Estimated by a model fitted to DFT

crystal; theory; remark; result
HoHg (100)/Bi2Ru2O7 (111); ML-predicted r2SCAN+rVV10; -; work of interfacial separation 4.99 J/m^2
Ta2Si (101)/Nb21S8 (110); ML-predicted r2SCAN+rVV10; -; work of interfacial separation 4.4 J/m^2
Hf (0001) in contact with Li-terminated γ-LiAlO2-type LiAlO2 (101); ML-predicted r2SCAN+rVV10; this method failed a lab check: a work of adhesion's change between two substrates; work of separation (WoS) 1.46 J/m^2
Nb (110)/Ni3Se2 (10-11); ML-predicted r2SCAN+rVV10; -; work of interfacial separation 3.09 J/m^2
Nb3Te4 (10-10)/Sb2Te (0001); ML-predicted r2SCAN+rVV10; -; work of interfacial separation 0.73 J/m^2
NiSi2 (110)/NiSi (001); ML-predicted r2SCAN+rVV10; -; work of interfacial separation 2.32 J/m^2
Pt (110)/YOF (0001); ML-predicted r2SCAN+rVV10; this method failed a lab check: work of separation; work of interfacial separation 0.5 J/m^2
Cr(110) on MgAl2O4(001) (spinel structure); ML-predicted r2SCAN+rVV10; this method failed a lab check: a work of adhesion's change between two substrates; work of separation (WoS) 1.31 J/m^2